PdVTi₂ (space group Ama2) by ML-r²SCAN -> formation energy -0.29 eV per atom
K16Bi7GaCl40 (space group Cm) by ML-HSEsol -> formation energy -1.64 eV per atom